These calculated values have been blurred a little, so none is exact

| crystal | symmetry | case | theory | remark | position of the +4/+3 level above the VBM [eV] |
|---|---|---|---|---|---|
| 4H-SiC | P63mc | 1NN complex of the Cl-on-C substitution with P at a site normally held by C | approximate HSE06 | Cl_C–P_C(+4) may not be converged | 1.03 |